Within ML-r2SCAN+rVV10, V3B2(201) on top of NaAlF4(010) (remark: this method failed a lab check) is found to have a work of interfacial separation of 0.43 J m⁻². A P antisite on the S site (P(S)) in ZnGaPS in R3m was studied in ML-DD-RSH-CAM (remark: further charges may be stable), where its (-/0) acceptor level above the valence band equals 0.31 eV. Within ML-r²SCAN, Nb6CdSi in Pmmm is found to have a modulus of elasticity in shear of 54 GPa. A dilute Y solute in Mo in P63/mmc was studied in ML-r²SCAN, where its solution enthalpy referenced to the pure solute element equals 1.99 eV. Within ML-r²SCAN, melt-quenched amorphous silicon barium boron oxynitride (Ba/(Si+Ba+B) = 0.37, B/(Si+Ba+B) = 0.19, N/(N+O) = 0.11) (remark: a learned potential made the glass) is found to have a static relative permittivity ε_r of 9.3. An interstitial H atom (H(i)) in Ta3SeI4Br3 in P6_3mc was studied in an ML model of the study of a defect (r2SCAN+rVV10, against HSE06's band edges) (remark: further charges may be stable), where its mid-gap defect formation energy in the most favourable chemical-potential limit equals 1.38 eV. Within ML-r2SCAN+rVV10, melt-quenched amorphous Al0.64Si0.2P0.16O1.76 (remark: a learned potential made the glass) is found to have a mass density of 2.76 g/cc. Ba4ZrTa2O12 in R-3m was studied in ML-HSE, where its predicted energy band gap equals 1.29 eV. AgCuMgSnTe4 in I-4 was studied in ML-r2SCAN+rVV10, where its predicted energy band gap equals 0.31 eV. Within an ML model of a dielectric-dependent hybrid + spin-orbit coupling, YInO3/AgTa0.5Nb0.5O3 on CaTiO3(001) (remark: this method failed a lab check) is found to have a valence band offset ΔE_v (positive if lower in AgTa0.5Nb0.5O3) of -0.68 eV. Ca8ZnSn4W7 in C2/m was studied in ML-r²SCAN, where its heat of formation equals -0.18 eV atom⁻¹. An Y antisite on the Ga site (Y(Ga)) in YGaO3 in Pnma was studied in ML-HSE (remark: further charges may be stable), where its (0/+) donor level above the valence band equals 0.58 eV. the KCl(110)/Ir(111) interface was studied in ML-r2SCAN+rVV10 with HSE06 band edges, where its Schottky barrier height for electrons equals 3.27 eV. N vacancy in Ti2(CN2)N2 in Aea2 was studied in ML-DD-RSH-CAM (remark: further charges may be stable), where its (-/0) acceptor level above the valence band equals 2.74 eV. Within ML-r2SCAN+rVV10, TaNiTe3 in bilayer form (remark: this method failed a lab check) is found to have an interlayer separation energy of 0.351 J m⁻². The (133) surface of BaRh2AsP in Cmcm was studied in ML-r²SCAN, where its surface energy γ equals 0.79 J m⁻².